Estimates, from a fitted model

For each compound: ML-estimated forbidden gap [eV]; ML-estimated Debye temperature [K]; ML-estimated thermal conductivity k [W/(m K)]; ML-estimated temperature of fusion [K]
BeBa$_2$P$_2$ = 1.32 255 1.44 1600
SiP$_2$Se$_7$ (P6$_3$, no. 173) = 2.00 163 1.37 670
In$_{0.25}$Ga$_{0.9}$As$_{0.1}$P$_{0.75}$ = 1.69 351 4.12 1200
Pt$_2$Sc$_2$O$_7$ = 2.09 473 10.8 1900
Si0.97Sn0.03 = 1.01 581 39.6 1500
SiI$_4$O$_{12}$ = 4.06 272 1.45 700
Pb$_{0.94}$Sn$_{0.06}$S$_{0.98}$Al$_{0.02}$ = 0.64 190 1.08 1200
Ca$_2$Si$_{0.98}$Ge$_{0.02}$ = 1.38 361 1.73 1600
manganese(III) phosphate (MnPO$_4$) = 2.43 511 4.95 1300
Mg3V4O13 = 2.71 481 3.27 1300
CaNa$_2$O$_2$ = 5.25 554 9.0 1700
RbBr0.2Cl0.8 = 7.70 160 1.99 960
PdDyBrO$_3$ = 1.50 274 3.26 1400
MoAg$_4$Se$_4$ = 1.26 150 0.429 980
Cu$_{1.99}$Ag$_{0.01}$BiSbS$_4$ = 1.17 244 0.71 870
Pd0.15Ge0.85O2 = 2.93 557 8.4 1300
Cs2HfI6O18 = 4.14 200 0.83 850
W$_4$Nd$_2$O$_{11}$ = 1.04 383 3.91 2000
NaInS$_{1.87}$Se$_{0.13}$ = 2.85 289 1.40 1200
In$_{1.6}$Bi$_{0.4}$Te$_3$ = 0.69 157 0.58 910
BiSrRb$_6$ClO$_5$ = 2.91 187 0.64 1100
Pnma Tl3FeS4Cl = 1.23 157 0.74 800
Cd3CO5 = 3.55 308 3.52 1400
GaAsPb$_4$O$_8$ = 3.01 224 0.96 1100